Formula  Symmetry  System  Theory  Remark  Result
monolayer α-In2Se3 (tetrahedral In down) on CoSi2(111)  -  -  ML-r²SCAN+rVV10  -  unrelaxed work of separation 0.31 J/m²
lead hafnate  #87  (110) surface plane  ML-r2SCAN  -  ionization potential 5.31 eV
Sc5Sn3 in contact with AlGaAs2 (110)  -  -  ML-r²SCAN with HSE06 band edges  this method failed a lab check  electron barrier 0.67 eV
IrO2 (110)/1L MoTe2  -  -  ML-r²SCAN+rVV10  -  unrelaxed work of separation 0.55 J/m²